ML-r2SCAN predicts that orthorhombic Li$_{3}$Sr$_{3}$Ag [Imm2] has an unscreened plasma frequency of 3.4 eV.

ML-r2SCAN predicts that monoclinic Mn$_{5}$CoSi$_{5}$ [C2/m] has an intraband plasma energy at the r2SCAN level of 2.4 eV.

ML-r2SCAN gives cubic LaRu$_{2}$ [Fd$\bar{3}$m] an unscreened plasma frequency of 4.0 eV.

ML-r2SCAN predicts that tetragonal WTa$_{6}$Rh [P4/mmm] has an unscreened plasma frequency of 5.3 eV.

ML-r2SCAN gives Y5Mg15As6Pt6 [R3m] an unscreened plasma frequency of 2.2 eV.

ML-r2SCAN gives tetragonal CoPt$_{4}$Zn$_{2}$ [I4/mmm] an unscreened plasma frequency of 5.0 eV.

ML-r2SCAN gives triclinic Nb$_{2}$V$_{3}$B$_{4}$W$_{4}$C$_{2}$ [P1] an unscreened plasma frequency of 3.7 eV.

ML-r2SCAN predicts that hexagonal SiAs$_{6}$Ru$_{5}$ [P6$_{3}$/m] has an unscreened plasma frequency of 2.1 eV.

ML-r2SCAN gives orthorhombic NiCoGa$_{2}$ [Cmcm] an unscreened plasma frequency of 5.1 eV.

ML-r2SCAN predicts that Ba2Mg6Pb3 [P-62m] has an unscreened plasma frequency of 2.4 eV.

ML-r2SCAN gives tetragonal SrRh$_{2}$Al$_{2}$B [P4/mmm] an unscreened plasma frequency of 3.8 eV.

ML-r2SCAN predicts that monoclinic AlTi$_{5}$C$_{6}$ [C2/m] has an unscreened plasma frequency of 4.3 eV.

ML-r2SCAN gives Ca8Cr5Ga12Rh25 [P-4m2] an unscreened plasma frequency of 2.1 eV.

ML-r2SCAN gives tetragonal Pt$_{2}$AlAu$_{4}$Si$_{3}$ [P$\bar{4}$m2] an unscreened plasma frequency of 5.2 eV.

ML-r2SCAN predicts that Sc7SiSn4Ge [P-31m] has an unscreened plasma frequency of 2.2 eV.

ML-r2SCAN gives orthorhombic SrNb$_{2}$F$_{11}$ [Ibam] an unscreened plasma frequency of 0.3 eV.